Estimates for ideal, clean interfaces

Pm-3m YAg(111) on Fm-3m Mg2Ge(110) / surrogate r2SCAN+rVV10 (remark: this method failed a lab check: work of separation) / work of interfacial separation 1.89 J m⁻²
Co2AlSi2(11-20) (P-3m1) grown on W(110) (Im-3m) / surrogate r2SCAN+rVV10 / work of interfacial separation 4.77 J m⁻²
Au(100) (Fm-3m) grown on Rh(110) (Fm-3m) / surrogate r2SCAN+rVV10 / work of interfacial separation 3.38 J m⁻²
NiGe(001) (Pnma) grown on TaSb2(001) (C2/m) / surrogate r2SCAN+rVV10 / work of interfacial separation 2.64 J m⁻²
W(110) (Pm-3n) grown on InBi(102) (P4/nmm) / surrogate r2SCAN+rVV10 / work of interfacial separation 2.7 J m⁻²
Fe(100) (Im-3m) grown on CaAg(111) (Cmcm) / surrogate r2SCAN+rVV10 / work of interfacial separation 2.12 J m⁻²
Na(110) on Zr-ended SrZrO3(010) (orthorhombic perovskite structure) / surrogate r2SCAN+rVV10 (remark: this method failed a lab check: a work of adhesion's change between two substrates) / work of separation (WoS) 0.73 J m⁻²
NbIr3(100) (Pm-3m) grown on Ba3MgNb2O9(01-11) (P-3m1) / surrogate r2SCAN+rVV10 (remark: this method failed a lab check: work of separation) / work of interfacial separation 3.34 J m⁻²
Pt(001) on VN(001) (rock salt structure) / surrogate r2SCAN+rVV10 (remark: this method has passed no lab check, and failed one on pairs that react) / work of separation (WoS) 2.66 J m⁻²
NbSb2(20-1) (C2/m) grown on IrGe(011) (Pnma) / surrogate r2SCAN+rVV10 / work of interfacial separation 1.72 J m⁻²
HfIr3(100) (Pm-3m) grown on PtSn2(111) (Fm-3m) / surrogate r2SCAN+rVV10 / work of interfacial separation 2.97 J m⁻²
MgV2O6(001) (C2/m) grown on PdF4(100) (Fdd2) / surrogate r2SCAN+rVV10 / work of interfacial separation 0.74 J m⁻²
Al3Sc(111)/Ti2N(101) interface / surrogate r2SCAN+rVV10 (remark: this method has passed no lab check, and failed one on pairs that react) / work of separation (WoS) 2.99 J m⁻²
P4132 Nb3Al2C(110) on P63/mmc Re(10-11) / surrogate r2SCAN+rVV10 / work of interfacial separation 4.79 J m⁻²
W(110) (Im-3m) grown on BaPd(010) (Cmcm) / surrogate r2SCAN+rVV10 / work of interfacial separation 1.86 J m⁻²
SrHg(110) (Pm-3m) grown on Be(10-11) (P63/mmc) / surrogate r2SCAN+rVV10 / work of interfacial separation 1.81 J m⁻²
I-42d MgGeP2(001) on Fd-3m ZnGa2O4(100) / surrogate r2SCAN+rVV10 / work of interfacial separation 2.47 J m⁻²
Au(001)/YAlO3(100) interface / surrogate r2SCAN+rVV10 (remark: this method failed a lab check: a work of adhesion's change between two substrates) / work of separation (WoS) 1.01 J m⁻²
Al(111) (Fm-3m) grown on ScPd3(100) (Pm-3m) / surrogate r2SCAN+rVV10 / work of interfacial separation 4 J m⁻²
Fe2B(001) (I4/mcm) grown on TiRu(111) (Pm-3m) / surrogate r2SCAN+rVV10 / work of interfacial separation 4.42 J m⁻²
CuPd(110) on V2C(111) (ζ-Fe2N structure) / surrogate r2SCAN+rVV10 (remark: this method has passed no lab check, and failed one on pairs that react) / work of separation (WoS) 3.54 J m⁻²
BiVO4(010) (C2/c) grown on InTaO4(110) (P2/c) / surrogate r2SCAN+rVV10 / work of interfacial separation 0.91 J m⁻²
CoGa3(100) (P42/mnm) grown on Pt(111) (Fm-3m) / surrogate r2SCAN+rVV10 / work of interfacial separation 3.77 J m⁻²
Ru5Si3(100) (Pbam) grown on Cu2ZnSiS4(110) (Pmn21) / surrogate r2SCAN+rVV10 (remark: this method failed a lab check: work of separation) / work of interfacial separation 1.72 J m⁻²
Be(0001)/anatase-structured TiO2(101) interface / surrogate r2SCAN+rVV10 (remark: this method failed a lab check: a work of adhesion's change between two substrates) / work of separation (WoS) 0.9 J m⁻²
BAs(100) (F-43m) grown on SrS(100) (Fm-3m) / surrogate r2SCAN+rVV10 / work of interfacial separation 0.37 J m⁻²
NbSe2(0001) (P63/mmc) grown on LaRh2(111) (Fd-3m) / surrogate r2SCAN+rVV10 / work of interfacial separation 2.02 J m⁻²
PaIr3(100) (Pm-3m) grown on InAs(110) (F-43m) / surrogate r2SCAN+rVV10 (remark: this method failed a lab check: work of separation) / work of interfacial separation 2.95 J m⁻²
Ti(0001) (P63/mmc) grown on CoSi(111) (P213) / surrogate r2SCAN+rVV10 / work of interfacial separation 5.04 J m⁻²
BaMg2Sb2(0001) (P-3m1) grown on TlBr(100) (Pm-3m) / surrogate r2SCAN+rVV10 / work of interfacial separation 0.39 J m⁻²
Ru(0001) (P63/mmc) grown on PtGe(011) (Pnma) / surrogate r2SCAN+rVV10 / work of interfacial separation 3.03 J m⁻²
Pb(001)/Ti-terminated Ti5Si3(10−11) interface / surrogate r2SCAN+rVV10 (remark: this method has passed no lab check, and failed one on pairs that react) / work of separation (WoS) 1.91 J m⁻²